Estimates for ideal, clean interfaces

Formula; Method; Remark; Result
niobium nitride (100) [Fm3̄m]/ScPtSb(100) [F4̄3m]; estimated r2SCAN+rVV10; this method failed a lab check: work of separation; separation work 1.6 J/m^2
Pm-3m ZrRh3(100) on Fm-3m CeO2(111); estimated r2SCAN+rVV10; this method failed a lab check: work of separation; separation work 2.3 J/m^2
HoMg(100) [Pm3̄m]/Nb₃Si(100) [P4₂/n]; estimated r2SCAN+rVV10; -; separation work 3.3 J/m^2
R-3m MoB2(10-14) on I4/mmm Pt2Si(112); estimated r2SCAN+rVV10; -; separation work 2.8 J/m^2
tin(100)/sodium oxide (110) interface; estimated r2SCAN+rVV10; this method failed a lab check: a work of adhesion's change between two substrates; ideal work of separation (W_sep) 1 J/m^2
NbIr(100) [P4/mmm]/strontium pyrotantalate (010) [Cmcm]; estimated r2SCAN+rVV10; this method failed a lab check: work of separation; separation work 2.3 J/m^2
Zr₅Te₄(100) [I4/m]/iron platinum (100) [P4/mmm]; estimated r2SCAN+rVV10; -; separation work 2.8 J/m^2
barium magnesium fluoride (010) [Cmc2₁]/RbSmS₂(101̄4) [R3̄m]; estimated r2SCAN+rVV10; -; separation work 0.7 J/m^2
barium stannate (100) [Pm3̄m]/carbon(100) [Fd3̄m]; estimated r2SCAN+rVV10; -; separation work 3.2 J/m^2
LaPd₃(111) [Pm3̄m]/SrCaSi(100) [Pnma]; estimated r2SCAN+rVV10; this method failed a lab check: work of separation; separation work 1.4 J/m^2
Fm-3m Ni(111) on P63/mmc La(0001); estimated r2SCAN+rVV10; -; separation work 3.5 J/m^2
gold(100) [Fm3̄m]/V₈N(100) [P4₂/mnm]; estimated r2SCAN+rVV10; -; separation work 4.3 J/m^2